ML-r2SCAN+rVV10 predicts that amorphous Ge18Te59Se23 (remark: a learned potential made the glass) has a Young's modulus of elasticity of 17.7 GPa.

ML-r2SCAN+rVV10 predicts that Pm-3m TiRu(100) on F-43m InP(110) (remark: this method failed a lab check) has a work of separation (WoS) of 3.23 J/m^2.

ML-r2SCAN+rVV10 predicts that Im-3m Nb(110) on Pnma GdScO3(001), fit 2 (remark: this method failed a lab check) has a work of separation (WoS) of 2.25 J/m^2.

ML-DFT-PBEsol gives Ni4Te3Sb5 [R3] a bulk modulus B of 97 GPa.

ML-DFT-r2SCAN predicts that the (105) surface of TaNb4C5 [Immm] has an O adsorption energy (r2SCAN) of -0.40 eV.

ML-DFT-r2SCAN predicts that a-Ta51B24N25 (remark: a learned potential made the glass; the modulus is about 15% above a fully relaxed glass's) has a Young's modulus of elasticity of 262 GPa.

ML-r2SCAN+rVV10 predicts that CsPt3In5Ga [P-3m1] has a bulk modulus B of 39.4 GPa.

ML-r2SCAN with HSE06 band edges predicts that Au_Mg in CaMg3SiN4 [I41/a] (remark: further charges may be stable) has a charge-state transition level (1+/0) referenced to the VBM of 1.11 eV.

ML-r2SCAN+U gives K7NaMn8S2O14 [I41/amd] an electron effective mass m* of 4.1 m₀.

ML-r2SCAN+U gives a (10-14) slab of nickel platinum oxide (Ni4Pt2O9) [P-3c1] a surface energy γ of 1.42 J/m^2.

ML-DFT-PBEsol predicts that ThMg2 intermetallic [P-3m1] has a room-temperature resistivity of 53 micro-ohm cm.

ML-DFT-r2SCAN gives YCo2Ge2 [P4/nmm] a room-temperature resistivity of 53 micro-ohm cm.

ML-r2SCAN+rVV10 with HSE06 band edges gives Pm-3n Nb3Sn(110) on top of P63/mmc MoS2(0001) (remark: this method failed a lab check) a Schottky barrier Φn of 0.64 eV.

ML-r2SCAN+rVV10 with HSE06 band edges gives Pb(111) in contact with NaTaO3(120) a Schottky barrier Φn of -0.06 eV.

ML-DFT-r2SCAN predicts that zinc nickel molybdenum nitride (Zn20Ni34Mo2N19) [Cmcm] has a heat of formation of -0.12 eV/atom.

ML-r2SCAN with HSE06's shift gives a-(SiO2)0.66(ZrO2)0.34 (remark: a learned potential made the glass; this method failed a lab check) an estimated Tauc gap energy ET of 5.81 eV.

ML-DFT-HSE06 gives tetragonal LaNbO4 an electronic contribution to the dielectric constant of 4.00.

ML-DFT-r2SCAN predicts that a (111) slab of strontium gallium tantalum oxide (Sr4GaTaO8) [Cmmm] (from the bulk band edges) has a VBM depth below vacuum of 4.34 eV.

ML-r2SCANh predicts that tin niobium oxide (Sn4Nb2O13) [C2/c] (remark: without LO-TO splitting) has a highest-frequency Γ mode without LO–TO splitting of 855 1/cm.

ML-DFT-r2SCAN predicts that Re8Mo2SO [P-6m2] has a bulk modulus B of 279 GPa.

ML-DFT-r2SCAN gives ScB12 deposited on InGaAs2(110) an interfacial energy of 1.65 J/m^2.

ML-r2SCAN+rVV10 with HSE06 band edges gives the I4/mcm AgAuF4(100)/Cmc21 Bi2SiO5(100) heterojunction a VBO (film − the substrate) of 0.35 eV.

ML-r2SCAN+rVV10 predicts that P2/c InNbO4(110) on P-3m1 Ni2In3(01-11), fit 3 (remark: this method failed a lab check) has a work of separation (WoS) of 1.14 J/m^2.

ML-r2SCAN with HSE06 band edges gives LaSe deposited on 4H-SiC(0001) (remark: this method failed a lab check) a Schottky barrier Φn of 0.93 eV.

ML-rev-vdW-DF2 predicts that Cs5InTe4 [I-42m] has an estimated E_gap of 1.53 eV.

ML-r2SCAN+rVV10 with HSE06 band edges predicts that P-6m2 WC(10-11) on top of F-43m BAs(110) (remark: this method failed a lab check) has a Schottky barrier Φn of 1.36 eV.

ML-r2SCAN+rVV10 with HSE06 band edges gives P63/mmc Ru(0001) on top of F-43m SiC(110) (remark: this method failed a lab check) a Schottky barrier Φn of 0.64 eV.

ML-r2SCAN+U gives copper nickel oxide (Cu2Ni5O11) [P-1] a modulus of elasticity in shear of 66 GPa.

ML-r2SCAN+rVV10 predicts that the (107) surface of Eu3Pd4Si4 [Immm] has a vacuum work function of 3.66 eV.

ML-DFT-r2SCAN predicts that Ni36Mo35Al29 metallic glass (remark: a learned potential made the glass; the modulus is about 15% above a fully relaxed glass's) has a Young's modulus of elasticity of 155 GPa.

ML-DFT-r2SCAN predicts that a (11-22) slab of cesium zirconium oxide (Cs4Zr5O12) [P-3m1] has a surface energy γ of 0.69 J/m^2.

ML-r2SCAN+rVV10 with HSE06 band edges gives I4/mmm MoSi2(001) on top of F-43m CuI(110) (remark: this method failed a lab check) a Schottky barrier Φn of 1.72 eV.